ML-r2SCAN+U gives PrFe$_4$Sb$_2$P$_6$RhO$_{27}$ [R3] a shear modulus G of 44.8 GPa. ML-r2SCAN meta-GGA predicts that MnInGaAlO$_6$ [P1] has a shear modulus G of 81 GPa. ML-r2SCAN+rVV10 gives BaAl$_2$Si$_2$O$_8$ [P$\bar{3}$m1] a shear modulus G of 40.3 GPa. ML-r2SCAN meta-GGA gives Gd$_7$Mg$_2$Pd$_2$ [Imm2] a shear modulus G of 19.0 GPa. ML-r2SCAN meta-GGA gives Mn5Zn8Ni3 [R-3m] a shear modulus G of 52 GPa. ML-r2SCAN meta-GGA gives ScPtZnSn [P4$_2$/mmc] a shear modulus G of 37.7 GPa. ML-r2SCAN meta-GGA gives Ru2Ti2I [P63/mmc] a shear modulus G of 30.4 GPa. ML-r2SCAN meta-GGA gives BaGa4Au2 [P-62c] a shear modulus G of 24.4 GPa.